ML-HSE06 gives K2In2As3 in P21/c a predicted band-gap energy of 1.15 eV.